Estimates from a network trained on simulations (not simulated directly)

| Compound | Space group | Case | Method | Remark | Result |
|---|---|---|---|---|---|
| Cu3Ge | P-3c1 | (10-14) surface | an ML model of the study of adsorption in HSE06 (starting from r²SCAN+rVV10's structures) | - | adsorption energy of O by HSE06 1.03 eV |
| ZrCoPdAl | F-43m | - | ML-DFT-r2SCAN | - | estimated band gap 0.00 eV |
| Ni$_{2}$MnMgTeP$_{2}$O$_{13}$ | P1, #1 | - | ML-r²SCAN+U | - | mean electron effective mass 5.6 m_e |
| junction between Zn$_{0.25}$Cd$_{0.75}$S$_{0.875}$Se$_{0.125}$ and In$_{0.0625}$Al$_{0.9375}$As$_{0.5625}$P$_{0.4375}$, pseudomorphic on InP(001) | - | - | ML-HSE06 + spin-orbit coupling | this method failed a lab check | electron barrier from the first layer into the second 0.43 eV |
| Ga$_{4}$La$_{9}$ | I4/m, #87 | - | ML-DFT-r2SCAN | - | plasma frequency 1.94 eV |
| In$_{3}$Ni$_{2}$ | P-3m1, #164 | - | ML-DFT-r2SCAN | - | plasma frequency 5.18 eV |
| cubic BeS(110) covered by tetragonal Ca$_{3}$BN$_{3}$(110) | - | - | ML-r²SCAN+rVV10 | this method failed a lab check | work of separation 0.94 J/m² |
| Sr2HoRuO6 | P21/c | (010) surface | an ML model of the study of adsorption in HSE06 (starting from r²SCAN's structures) | - | adsorption energy of N by HSE06 1.43 eV |
| Al0.625Ga0.375As/ZnSe on ZnSe(001) | - | - | ML-HSE06 + spin-orbit coupling | this method failed a lab check | electron barrier from the first layer into the second -0.30 eV |
| Rb2TiTeO6 | R3 | - | ML-DFT-r2SCAN | - | hole mass 12.6 m_e |
| Ru$_{12}$MoV$_{3}$ | Pm-3m, #221 | - | ML-DFT (LDA) | - | shear modulus 171 GPa |
| CaLi$_{2}$GeO$_{4}$ | I-42m, #121 | $\mathrm{N_{O}}$ defect | ML-DD-RSH-CAM | further charges may be stable | transition level above valence band (0/-1) 4.47 eV |
| AlHfTaO6 | Pbcn | Hf on Ta's site | ML-DD-RSH-CAM | further charges may be stable | transition level above valence band (+1/0) 0.93 eV |
| hexagonal WSe$_{2}$(0001)/HgY$_{2}$O$_{4}$(100) (Fd-3m) interface | - | - | ML-r²SCAN+rVV10 with HSE06 band edges | - | valence offset (film less substrate) 1.02 eV |
| junction between Ga$_{0.875}$Al$_{0.125}$As and Ga$_{0.1875}$Al$_{0.8125}$As, pseudomorphic on Al$_{0.9375}$Ga$_{0.0625}$As(001) | - | - | ML-HSE06 + spin-orbit coupling | this method failed a lab check | electron barrier from the first layer into the second 0.14 eV |
| amorphous Hf68Si27Ti5 oxide | - | - | ML-r²SCAN+rVV10 | a learned potential made the glass | Young's modulus 117 GPa |
| PtIr$_{5}$Nb$_{3}$ | R-3, #148 | - | ML-DFT-r2SCAN | - | plasma frequency 2.93 eV |
| Mo$_{2}$VScO$_{10}$ | P-4, #81 | - | ML-DFT-r2SCAN | - | shear modulus 29.1 GPa |
| ZrMg2 | Cmmm | (010) surface | ML-DFT-r2SCAN | - | work function 3.54 eV |
| La$_{2}$SrO$_{4}$ | P3m1, #156 | - | ML-DFT-HSE06 | - | estimated band gap 4.83 eV |
| CuCsO$_{4}$(011) surface | P2$_{1}$2$_{1}$2$_{1}$, #19 | - | ML-DFT-r2SCAN | - | ionization energy 4.98 eV |
| PdZn/ZnTe(110) contact | - | - | ML-DFT-r2SCAN | - | interface energy 1.04 J/m² |
| junction between GaSb$_{0.5}$As$_{0.5}$ and Al$_{0.1875}$In$_{0.8125}$As, pseudomorphic on GaSb(110) | - | - | ML-HSE06 + spin-orbit coupling | this method failed a lab check | hole barrier from the first layer into the second 0.49 eV |
| Ni3Co2S2 | R-3m | (0001) surface | ML-DFT-r2SCAN | - | surface energy 0.47 J/m2 |
| amorphous Hf0.9Y0.1O1.95 on monolayer MoS2 | - | - | ML-r²SCAN with hybrid band edges | a learned potential made the glass; this method failed a lab check | electron barrier 2.48 eV |
| Zn$_{2}$Ce$_{2}$CaSr | P-3m1, #164 | - | ML-DFT-r2SCAN | - | plasma frequency 1.69 eV |
| V7Se12 | C2/m | (001) surface | ML-r²SCAN+rVV10 | - | surface energy 0.43 J/m2 |
| GaPd$_{7}$Te$_{2}$(112) surface | I4/mmm, #139 | - | ML-RPBE | - | adsorption energy of C by RPBE 3.07 eV |
| ZnSnSb2 | I-42d | In on Sn's site, in the growth that favours it most | ML-r²SCAN+rVV10 with HSE06 band edges | further charges may be stable | formation energy with Fermi level in mid gap -0.06 eV |
| a-Zr$_{49}$Si$_{51}$ (density 2.644 g/cm³) | - | - | ML-DFT-r2SCAN | a learned potential made the glass | static dielectric constant 17.7 |
| amorphous Hf0.7Ga0.3O1.85 on In2AsP | - | - | ML-r²SCAN with hybrid band edges | a learned potential made the glass; this method failed a lab check | electron barrier 2.67 eV |
| Rb$_{9}$P$_{3}$Ru$_{4}$SeS$_{19}$ | P2$_{1}$, #4 | migration of the Rb interstitial, ion charge: 1, path: the easiest | ML-HSE06 on a learned potential's paths | - | migration barrier 0.41 eV |